Inset: SnTe2; ML-estimated longitudinal acoustic velocity = 2.70 km/s.